A fitted model's guesses (not calculations).

compound  symmetry  case  functional  adsorption energy of H by RPBE [eV]
HfV3S6  P6_322  (10-11) slab  ML-RPBE  -0.19